Ca6HfS8 (Fm-3m); ML-HSE06; predicted band-gap energy: 3.35 eV
KRb2Li2As3AuS9 (C2/m); ML-HSE06; predicted band-gap energy: 1.34 eV
Br2Ti (P63/mmc); ML-HSE06; predicted band-gap energy: 1.55 eV
Ag9NO11Si2 (P1); ML-HSE06; predicted band-gap energy: 1.54 eV
Li3Ga9Sb4Te6As2 (Pbam); ML-HSE06; predicted band-gap energy: 1.12 eV
Ca2Ga3OTi3 (P2/m); ML-HSE06; predicted band-gap energy: 0.00 eV
Ga2SbSn (I-42d); ML-HSE06 with spin-orbit coupling; predicted band-gap energy: 0.00 eV
Bi4Ca4P8Sn8Sr7 (C2/m); ML-HSE06; predicted band-gap energy: 0.07 eV